# Neural-network predictions for materials that may not exist

When Zr6CO2N3 (C2/m) is calculated with ML-r2SCAN, the compression modulus is 232 GPa.
When Ba on La's site in BaLa2Ga4O10 (P21/c) (in the growth that favours it most) is calculated with ML-r2SCAN with HSE06 band edges (remark: further charges may be stable), the energy of defect formation with the Fermi level at the gap centre is 0.53 eV.
We ran ML-r2SCAN on FePt5P (#123) and found that its unscreened plasma frequency is 2.70 eV.
We ran ML-r2SCAN+rVV10 on the (0001) face of ZnTiO3 (#148) and found that its ionization potential is 6.63 eV.
When the (001) face of SnCrO4 (#2) (from the bulk band edges) is calculated with ML-HSE06, the ionization potential is 7.82 eV.
When Nb3Pb on a Ge (001) substrate is calculated with ML-r2SCAN, the interfacial energy σ is 0.45 J/m2.
When LiRhW3O8 (P3m1) is calculated with ML-r2SCAN+rVV10, the shear modulus is 96 GPa.
When Sc3CoC4 (#12) is calculated with ML-r2SCAN, the shear modulus is 124 GPa.
We ran ML-r2SCAN+U on LaGdZnTiO6 (P1) (remark: without LO-TO splitting) and found that its ω_max(Γ) is 716 cm-1.
We ran ML-RPBE on the (11-21) face of YPtSn (#189) and found that its RPBE adsorption energy of CO is -0.94 eV.
We ran ML-r2SCAN+rVV10 on La (111)/α-MoB-structured MoB (110) (remark: this method failed a lab check) and found that its work of separation W_sep is 3.12 J/m2.
We ran ML-r2SCAN+rVV10 with HSE06 band edges on a Nb_W center in WMoS4 (#164) (growth conditions giving the lowest defect formation energy) (remark: further charges may be stable) and found that its energy of defect formation with the Fermi level at the gap centre is -0.42 eV.